| formula | space group | functional | elastic shear modulus [GPa] |
|---|---|---|---|
| cubic intermetallic TmIr₃Ni | Pm3̄m, no. 221 | ML-DFT (r2SCAN) | 106 |
| rhombohedral Ca₂Mg₃Cu₂BiAu₄ | R3, no. 146 | ML-DFT (r2SCAN) | 24.1 |